Properties predicted by machine learning for known or invented materials (not calculations).

compound & functional & remark & result \\
\hline
a-Si$_{0.6}$Mg$_{0.4}$O$_{1.16}$N$_{0.29}$ on a single-layer MoSe$_2$ substrate & ML-r2SCAN with hybrid band edges & a learned potential made the glass; this method failed a lab check & CBM of Si$_{0.6}$Mg$_{0.4}$O$_{1.16}$N$_{0.29}$ relative to MoSe$_2$ 2.36 eV \\
a-Zr$_{0.8}$Ga$_{0.2}$O$_{1.38}$N$_{0.35}$ on a 4H-SiC substrate & ML-r2SCAN with hybrid band edges & a learned potential made the glass; this method failed a lab check & CBM of Zr$_{0.8}$Ga$_{0.2}$O$_{1.38}$N$_{0.35}$ relative to 4H-SiC -0.02 eV \\
a-Ta$_{0.9}$Zr$_{0.1}$O$_{1.49}$N$_{0.64}$ on an InGaAs$_2$ substrate & ML-r2SCAN with hybrid band edges & a learned potential made the glass; this method failed a lab check & CBM of Ta$_{0.9}$Zr$_{0.1}$O$_{1.49}$N$_{0.64}$ relative to InGaAs$_2$ 1.49 eV \\
a-AlO$_{1.29}$B$_{0.14}$ on a single-layer WS$_2$ substrate & ML-r2SCAN with hybrid band edges & a learned potential made the glass; this method failed a lab check & CBM of Al$_1$O$_{1.29}$B$_{0.14}$ relative to WS$_2$ 1.93 eV \\